Estimates for ideal, clean interfaces

ML-estimated r²SCAN+rVV10 gives the Ag (001)–Mo₂N (101) (anti-anatase type) interface (remark: this method has passed no lab check, and failed one on pairs that react) a work of separation W_sep of 2.14 J m⁻².
ML-estimated r²SCAN+rVV10 gives the monoclinic YTaO₄ (010)/rhombohedral TlBiTe₂ (0001) interface a work of separation W_sep of 0.3 J m⁻².
ML-estimated r²SCAN+rVV10 gives I4/mmm Pa(110) on R-3m PtCoO2(01-12) a work of separation W_sep of 4.39 J m⁻².
ML-estimated r²SCAN+rVV10 predicts that Pnma Ni2Ge(001) on P-421c Pd4Se(100) has a work of separation W_sep of 3.66 J m⁻².
ML-estimated r²SCAN+rVV10 gives the WC-type ZrTe (101̄1)/orthorhombic BaI₂ (001) interface (remark: this method failed a lab check: work of separation) a work of separation W_sep of 0.82 J m⁻².
ML-estimated r²SCAN+rVV10 predicts that the L12 ScRh₃ (100)/rhombohedral CuRhO₂ (011̄2) interface (remark: this method failed a lab check: work of separation) has a work of separation W_sep of 3.13 J m⁻².
ML-estimated r²SCAN+rVV10 gives the cubic FeCo (110)/tetragonal Sr₂Nb₅O₉ (001) interface a work of separation W_sep of 2.13 J m⁻².
ML-estimated r²SCAN+rVV10 predicts that Pnma NiSi(001) on Pmn21 Ag3PS4(010) (remark: this method failed a lab check: work of separation) has a work of separation W_sep of 1.28 J m⁻².